Output of a DFT surrogate (not simulated directly):

Within ML-DFT-r2SCAN, GaLaSi2 (No. 187) is found to have a density of 5.16 g/cm³.
BeCN2 (No. 122) was studied in ML-GW (G₀W₀@r2SCAN), where its estimated least direct gap equals 7.21 eV.
Within ML-DFT-r2SCAN, ZnRu5 (Cmmm) is found to have an interband ε2 (1 eV) of 80.
Ga5Ni2Au (No. 71) was studied in ML-DFT-r2SCAN, where its states at the Fermi level equals 0.318 per eV per atom.
Pd2Ag3CoSc8La6 (No. 186) was studied in ML-DFT-r2SCAN, where its Debye temperature equals 205 K.
VHgAg3O4 (No. 1) was studied in ML-HSEsol, where its density equals 7.66 g/cm³.
Within ML-DFT-r2SCAN, Ag4HfSb (No. 216) is found to have an absorption of a small sphere in water (700 to 1350 nm) of 4.00 μm²/μm³.
Within ML-r2SCAN+rVV10, NdTlSe2 (No. 166) is found to have a bulk over shear modulus of 1.73.
Within ML-r2SCAN+rVV10, C10H6Br4Cl2CuN2 (No. 15) is found to have a distance to the next valence band of its spin of 0.007 eV.
WHfBaO6 (No. 163) (at 300 K) was studied in ML-DFT-r2SCAN, where its isochoric heat capacity equals 2.02 MJ/(m³ K).
LaOs2 (P63/mmc) was studied in ML-DFT-r2SCAN, where its states at the Fermi level equals 0.97 per eV per atom.
HfInMnS3 (No. 11) was studied in ML-DFT-r2SCAN, where its estimated least direct gap equals 0.72 eV.
Ga3Ti5N (No. 26) was studied in ML-DFT-r2SCAN, where its transverse sound speed equals 3.92 km/s.
Pb2SbS4 (No. 88) was studied in ML-DFT-r2SCAN, where its resistivity times mean free path along best axis equals 34.3 ×10⁻¹⁶ Ω m².
Bi3InEu3 (No. 62) was studied in ML-r2SCAN+rVV10 (remark: probably metallic, and in good metals electrons carry most of the heat), where its minimum lattice thermal conductivity equals 0.325 W/(m K).
Within ML-DFT-r2SCAN, AgSc9Ca6Sr3Ba4 (No. 65) is found to have a colour CIELAB (L*) of 80.0.
ScYAc6Ca2Se14 (No. 14) was studied in ML-DFT-r2SCAN, where its hole polaron mass equals 1.18 m_e.
Sc2SiTe (No. 25) was studied in ML-DFT-HSE06, where its volume equals 22.6 Å³/atom.
Within ML-DFT-r2SCAN, CuTeF6 (No. 15) is found to have an estimated least direct gap of 0.93 eV.
Within ML-DFT-r2SCAN, V(In)^{×} in In3ZnBa2 (No. 8) (In-rich) is found to have a change of net moment of 0.00 μB.
Within ML-DFT-r2SCAN, RhNiYPd (No. 38) is found to have a resistivity times mean free path along worst axis of 18.6 ×10⁻¹⁶ Ω m².
Within ML-DFT-r2SCAN, CuMnZr4 (No. 97) is found to have a wavelength (dip in reflectance) of 466 nm.
Within ML-r2SCAN+U and HSE06, SrLaCrS4 (I4mm) is found to have a size of hydrostatic d of 1.69 pC/N.
Within ML-DFT-r2SCAN, CrNi3 (No. 71) is found to have an elastic constant (C33) of 326 GPa.
AgMg2GaS4 (Cm) was studied in ML-DFT-r2SCAN, where its birefringence equals 0.058.
LaAl4 (No. 129) was studied in ML-DFT-r2SCAN, where its width of hyperbolic range equals 0.000 eV.
Within ML-r2SCAN+U, Fe2O5As (No. 36) is found to have a Debye temperature of 508 K.
Nb2Te3O14 (No. 44) was studied in ML-DD-r2SCANH with spin-orbit coupling, where its excess of the least direct gap over the band gap by DD-r2SCANH equals 0.175 eV.
Within ML-r2SCAN+rVV10, an aluminum(001)/rock salt-structured titanium carbide (001) stack (remark: this method failed a lab check) is found to have a work of adhesion (at most twice the metal's surface energy) of 2.32 J/m².
Within ML-DFT-r2SCAN, Sn4Ba3Ge4 (No. 71) is found to have a colour CIELAB (L*) of 77.9.
Within ML-r2SCAN+U, V2Sr2NaCsO10 (No. 149) (at 300 K) is found to have a four phonon percent of heat carrying phonons scattering of 28.6.
In18Sc11C2 (No. 71) was studied in ML-DFT-r2SCAN, where its states at Fermi level equals 0.462 per eV per atom.